Q: What does ML-r²SCAN give for HfRh4Cu2In (P4/mmm)?
A: The free-carrier plasma frequency is 3.9 eV.

Q: What does ML-r²SCAN give for Ti5Ni9Sn2Sb4 (P63)?
A: The free-carrier plasma frequency is 1.4 eV.

Q: What does ML-r²SCAN give for Zr3AsP2 (P63/mmc)?
A: The free-carrier plasma frequency is 4.0 eV.

Task: estimate the ML-r²SCAN result for NbCr6B5 (Immm).
Answer: free-carrier plasma frequency 2.7 eV

Q: What does ML-r²SCAN give for Ca2Sc4Si9Ni3Ge (I4/mmm)?
A: The free-carrier plasma frequency is 2.9 eV.

Q: What does ML-r²SCAN give for Mg6Zn6In3CuAg6 (F-43m)?
A: The free-carrier plasma frequency is 6.6 eV.

Task: estimate the ML-r²SCAN result for Zr5Ge4TePt (P-3m1).
Answer: free-carrier plasma frequency 2.4 eV

Task: estimate the ML-r²SCAN result for Ni4CoRh5 (Pmmm).
Answer: free-carrier plasma frequency 5.7 eV